Task: estimate the ML-r2SCAN+rVV10 with HSE06 band edges result for Se on Cd's site in MgCdSe2 in I-42d (remark: further charges may be stable).
Answer: transition level above valence band (0/-1) 2.03 eV

Q: What does ML-HSE06 hybrid DFT give for C substituting for Bi in MgZrNi₂Bi₂ in I-42d, no. 122 (remark: further charges may be stable)?
A: The transition level above valence band (0/-1) is 0.01 eV.